Estimates, from a fitted model

For each compound: ML-estimated formation enthalpy [eV/atom]; ML-estimated melting point [K]; ML-estimated bulk modulus B [GPa]
SrTm4TeO10, -3.29, 2278, 154
EuS10C6, -0.15, 621, 15.3
Eu2S3O12, -2.24, 933, 49.0
germanium carbide (GeC), 0.12, 2030, 198
Nb4.34Ni8.66, -0.23, 1704, 202
Nb3F, -0.97, 1887, 183
Ag2SnHgS4, -0.30, 1104, 49.3
Ga5Gd, -0.40, 1001, 70
orthorhombic Ge4Ti5 (Pnma), -0.74, 1917, 141
Ce5Hg3, -0.39, 1097, 40.7
Se17Si4, -0.30, 593, 13.4
copper(I) fluoride (CuF), -1.20, 867, 62
NiCoHf2, -0.48, 1596, 150
Si5Pd, -0.15, 1071, 121
NiLi, -0.05, 995, 79
Si2Pd, -0.33, 1178, 139
CoScEuGe2, -0.74, 1510, 75
NaTe3, -0.39, 653, 17.9
As2Se5 (P21/c), -0.08, 509, 13.7
CdBrI, -0.88, 772, 18.6
Ce5Si3, -0.72, 1601, 51
ErCl0.29Br0.71, -1.61, 1429, 37.1
Co2AlB3, -0.35, 1612, 205
AgTmOF2, -2.98, 1330, 100